| Compound | Theory | Remark | Barrier height Φ$_{Bn}$ [eV] |
|---|---|---|---|
| TiSb$_{2}$/β-Ga$_{2}$O$_{3}$(100) Schottky contact | ML-r²SCAN with HSE06 band edges | this method failed a lab check | 0.34 |